Learned estimates of DFT results for known or invented materials:

At the ML-DFT-r2SCAN level, Zr4MnNi [I422] shows an unscreened plasma frequency of 2.37 eV.

At the ML-DFT-r2SCAN level, the ZnTe(110)–Mo2B interface shows an interfacial energy σ of 1.78 J/m².

According to ML-HSE06 + SOC, Zn0.625Cd0.375Se0.4375Te0.5625/In0.8125Ga0.1875P0.6875Sb0.3125, (001) orientation, at the in-plane lattice constant of GaSb (remark: this method failed a lab check) has a conduction band offset of In0.8125Ga0.1875P0.6875Sb0.3125 with respect to Zn0.625Cd0.375Se0.4375Te0.5625 of -0.48 eV.

According to ML-r2SCAN+rVV10, ML SnSe in contact with Sb(01-12) has an ideal work of separation (unrelaxed) of 0.46 J/m².

According to ML-DFT-r2SCAN, AlZn2VO6 [Pnma] has an E_form of -2.35 eV per atom.

At the ML model of a dielectric-dependent hybrid + SOC level, BaxPb1−xSnO3 (x = 0.5)/LaLuO3, (001) orientation, at the in-plane lattice constant of Ba0.5Sr0.5ZrO3 (remark: this method failed a lab check) shows a valence band offset of Ba0.5Pb0.5SnO3 with respect to LaLuO3 of -0.35 eV.

At the ML-DFT-HSE06 level, PbAs2O4 [P21/c] shows an estimated bandgap energy of 4.12 eV.

According to ML-r2SCAN+rVV10, amorphous Ta62Si20Al18 oxide (remark: a learned potential made the glass) has a Young's modulus (Y) of 84 GPa.

According to ML-DFT-r2SCAN, Ni14MnN5 [Cmcm] has an estimated bandgap energy of 0.00 eV.

At the ML-DFT-r2SCAN level, Sr3Mg2Ge4O13 [R-3c] shows an electron effective mass of 0.41 m₀.

According to ML-DFT-r2SCAN, RaLa2CoS5 [I4/mcm] has a shear modulus of 34.3 GPa.

According to ML-DFT-r2SCAN, the Li impurity in Rh at T = 500 K has a grain boundary segregation free energy of -0.29 eV.

At the ML-HSE06 + SOC level, In0.5625Al0.4375P/MgS on In0.375Al0.625As(001) (remark: this method failed a lab check) shows a conduction band offset of MgS with respect to In0.5625Al0.4375P of 0.39 eV.

According to ML-DFT-r2SCAN, an amorphous SiO2/HfO2 stack with an oxide layer whose cations are 75% gallium and 25% yttrium (remark: a learned potential made the glass; this method failed a lab check; the HfO2 is largely crystalline) has a shift in threshold voltage of -0.034 V.

According to ML-r2SCAN+rVV10 with HSE06 band edges, RuAl(110) on MgO(001) (rock salt structure) has an electron barrier height of 3.46 eV.

At the ML-DFT-HSE06 level, Zr(O) in Sr6Y2Al4O15 [C2] (remark: further charges may be stable) shows a charge-state transition level (0/+) referenced to the VBM of 4.24 eV.

At the ML-r2SCAN+rVV10 with HSE06 band edges level, Pm-3m YAg(110) on Fm-3m K2SiF6(110) (remark: this method failed a lab check) shows an electron barrier height of 1.99 eV.

According to ML-HSE06 + SOC, GaAs/Si1−xGex (x = 0.1875), (001) orientation, at the in-plane lattice constant of Si0.3125Ge0.6875 (remark: this method failed a lab check) has a conduction band offset of Si0.8125Ge0.1875 with respect to GaAs of -0.51 eV.

According to ML-DFT-r2SCAN, the (201) surface of Si3O4 [P42/mbc] (from the bulk band edges) has a VBM depth below vacuum of 5.77 eV.

According to ML-DFT-r2SCAN, amorphous Ge0.53Ta0.28La0.19O2.045 (remark: a learned potential made the glass) has an estimated band gap including tail states of 3.87 eV.

According to ML-r2SCAN with HSE06 band edges, Sb(Se) in AgScSe2 [P-3m1] (remark: further charges may be stable) has a charge-state transition level (0/+) referenced to the VBM of 0.06 eV.

According to ML-DFT-r2SCAN, CoCu6Ni2 [I4/mcm] has an estimated bandgap energy of 0.00 eV.

According to ML-DFT-r2SCAN, amorphous Co4In67S29 (remark: a learned potential made the glass) has a static dielectric constant ε_0 of 28.5.

According to ML-r2SCAN+rVV10, SrO(100) covered by SiO2(101) (P4_12_12), lattice match 2 (remark: this method failed a lab check) has a work of interfacial separation of 1.88 J/m².

At the ML-DFT-r2SCAN level, the GaP(001)–WN interface shows an interfacial energy σ of -0.89 J/m².

At the ML-r2SCAN+rVV10 level, SrHoAgTe3 [P2_1/m] shows an electron effective mass of 0.41 m₀.

According to ML-HSE06 + SOC, In0.1875Ga0.8125As/In0.375Ga0.625As0.25P0.75 on In0.5Al0.5As(001) (remark: this method failed a lab check) has a valence band offset of In0.1875Ga0.8125As with respect to In0.375Ga0.625As0.25P0.75 of 0.22 eV.

According to ML-DFT-r2SCAN, SrHg2In2 [I4/mmm] has a shear modulus of 16.5 GPa.

According to ML-DFT-r2SCAN, BeMgSn2P4 [I-42m] has a static k value of 11.6.

According to ML-r2SCAN with HSE06's shift, amorphous P0.51Y0.27Nb0.22O2.23 (remark: a learned potential made the glass; this method failed a lab check) has an estimated Tauc bandgap E_g of 4.60 eV.

At the ML-DFT-PBEsol level, Hf4Sc15Be13Nb2B26 [Pm] shows an electron-phonon resistivity at 300 K of 27.3 μΩ-cm.

At the ML-DFT-HSE06 level, amorphous Si44Sc32Al24 oxide (remark: a learned potential made the glass) shows an estimated band gap including tail states of 5.57 eV.